At the ML-DFT (r2SCAN) level, CaCu2O3 (space group C2/c) (remark: without LO-TO splitting) shows an ω_max(Γ) of 629 1/cm.
At the ML-r2SCAN+U level, PrTa3O9 (space group P2_1/m) (remark: without LO-TO splitting) shows an ω_max(Γ) of 935 1/cm.
According to ML-r2SCAN+rVV10, MgBeSn2As4 (space group P-6) (remark: without LO-TO splitting) has an ω_max(Γ) of 499 1/cm.
At the ML-DFT (r2SCAN) level, Ga3Sb2 (space group Pnma) (remark: without LO-TO splitting) shows an ω_max(Γ) of 221 1/cm.
According to ML-hybrid DFT (HSE06), RbCsTiO3 (space group C2/c) (remark: without LO-TO splitting) has an ω_max(Γ) of 820 1/cm.
At the ML-r2SCAN+rVV10 level, AlZrBr7 (space group Pc) (remark: without LO-TO splitting) shows an ω_max(Γ) of 431 1/cm.
At the ML-r2SCAN+U level, AlHfTaO6 (space group P4_2nm) (remark: without LO-TO splitting) shows an ω_max(Γ) of 857 1/cm.
According to ML-DFT (r2SCAN), Bi2W3O12 (space group C2/c) (remark: without LO-TO splitting) has an ω_max(Γ) of 954 1/cm.